Approximate values from a learned model (not calculations):

an ML model of the study of adsorption in HSE06 (starting from r2SCAN's structures) gives the (104) surface of MnPd3Ga2 (space group P4/mmm) an adsorption energy of H2O by HSE06 of -0.4 eV.

ML-RPBE predicts that the (11-21) surface of Ni2B (space group P-62m) has an adsorption energy of H by RPBE of -0.5 eV.